Estimates for ideal, clean interfaces

Q: What does ML-estimated r2SCAN+rVV10 give for F-43m ZnSe(110) on P21/m HfSe3(101)?
A: The work of separation (WoS) is 0.3 J/m2.